Surrogate-model predictions

ML-r2SCAN+rVV10 predicts that the Fe3Al (111) [Fm-3m]/CaWO4 (112) [I41/a] interface (remark: this method failed a lab check: work of separation) has an interfacial work of separation of 1.07 J m⁻².

ML-r2SCAN+rVV10 gives I4/mcm W5Si3(101) on I4/mcm Mo5Ge3(110) an interfacial work of separation of 4.46 J m⁻².